- TaC/SiGe(110) Schottky junction: ML-r2SCAN with HSE06 band edges (remark: this method failed a lab check) Φ_Bn 0.60 eV
- amorphous Si73Zr17Zn10 oxide: ML-r2SCAN+rVV10 (remark: a learned potential made the glass) density 2.89 g/cm³
- BaMgPd2O6 [Cmcm], (001) surface: ML-r2SCAN ionization potential (IP) 2.68 eV
- Ta₂AlBiO₈ [No. 2]: ML-r2SCAN electron band mass 2.03 m₀
- Hf₀.₅₁Ti₀.₂₃La₀.₁₄Al₀.₁₂O₁.₈₇ glass: ML-r2SCAN+rVV10 (remark: a learned potential made the glass) density 7.17 g/cm³
- YH₂/ZnS(001) Schottky junction: ML-r2SCAN interfacial energy -1.23 J m-2
- Zn₀.₄₃Si₀.₃₅W₀.₂₂O₁.₇₉ glass: ML-r2SCAN+rVV10 (remark: a learned potential made the glass) E 57 GPa
- TaH₄₀C₃₂SN₄O₂ [No. 14]: ML-r2SCAN+rVV10 B_0 13.1 GPa